Values estimated by a neural network for real and hypothetical materials.

[ML-r2SCAN] La2OsAuAs2O2 in P31m: ρ·λ = 32.9 ×10⁻¹⁶ Ω m²
[ML-r2SCAN] Cr2La3Ni3Sn3U in Cmcm, orthorhombic: ρ·λ = 35.8 ×10⁻¹⁶ Ω m²
[ML-r2SCAN] SrLaCu2Si2 in P-3m1: ρ·λ = 26.1 ×10⁻¹⁶ Ω m²
[ML-r2SCAN] Mn4Ta3 in R-3, rhombohedral: ρ·λ = 22.2 ×10⁻¹⁶ Ω m²